Approximate values from a learned model for possibly hypothetical materials (not calculations):

CeMg₂Na₄PuS₈ (P1̄)
functional: ML-r²SCAN+rVV10
hole effective mass along c: 5.0 mₑ

F₆K₂Os (P3̄m1)
functional: ML-DFT-r2SCAN
hole effective mass along c: 19.4 mₑ

CrN₆PSr (P312)
functional: ML-DFT-r2SCAN
hole effective mass along c: 2.55 mₑ

AgAlSSe (I2₁2₁2₁)
functional: ML-DFT-r2SCAN
hole effective mass along c: 1.77 mₑ

Y2HfS5 (Pnma)
functional: ML-DFT-r2SCAN
hole effective mass along c: 0.66 mₑ

MoO₇RhTa (P2₁2₁2)
functional: ML-DFT-r2SCAN
hole effective mass along c: 6.2 mₑ

AuC₂Mg₆N₇ (P1̄)
functional: ML-DFT-r2SCAN
hole effective mass along c: 1.22 mₑ

Ba₄Cu₄GaO₂₀Rb₂V₂ (Cmce)
functional: ML-r²SCAN+U
hole effective mass along c: 8.7 mₑ

BaCdNb2O7 (Pnma)
functional: ML-DFT-r2SCAN
hole effective mass along c: 5.8 mₑ

BrTeY (Pmmn)
functional: ML-r²SCAN+rVV10
hole effective mass along c: 5.2 mₑ

phosphorus pentaselenide (Fdd2)
functional: ML-r²SCAN+rVV10
hole effective mass along c: 3.1 mₑ

Br₂CaCl₄Zr (P2₁/c)
functional: ML-r²SCAN+rVV10
hole effective mass along c: 2.69 mₑ

Mg₃₀NaO₃₂Y (P4/mmm)
functional: ML-DFT-r2SCAN
hole effective mass along c: 2.54 mₑ

Al₂C₃MgSi (P6₃mc)
functional: ML-DFT-r2SCAN
hole effective mass along c: 1.67 mₑ

La₃RbS₇Si (P6₃)
functional: ML-DFT-r2SCAN
hole effective mass along c: 2.51 mₑ

Al₂Br₈V (R3̄m)
functional: ML-r²SCAN+U+rVV10
hole effective mass along c: 20.6 mₑ

CaFLi₂O₄P (Pbcn)
functional: ML-DFT-r2SCAN
hole effective mass along c: 8.5 mₑ

F₂O₆Se₂Zn₃ (C2)
functional: ML-DFT-r2SCAN
hole effective mass along c: 4.4 mₑ

Ge₂LiNa₃O₆ (I4₁/amd)
functional: ML-DFT-r2SCAN
hole effective mass along c: 7.0 mₑ

C₄H₈N₂OS (P2₁/c)
functional: ML-r²SCAN+rVV10
hole effective mass along c: 4.3 mₑ

InNaSe₃Sn (Cmcm)
functional: ML-r²SCAN+rVV10
hole effective mass along c: 0.57 mₑ

HgKO₂Rb (I4mm)
functional: ML-DFT-r2SCAN
hole effective mass along c: 4.4 mₑ

F₆HgSe (R3̄)
functional: ML-r²SCAN+U
hole effective mass along c: 1.37 mₑ

CaO₅Te₂ (P2₁/c)
functional: ML-DFT-r2SCAN
hole effective mass along c: 3.4 mₑ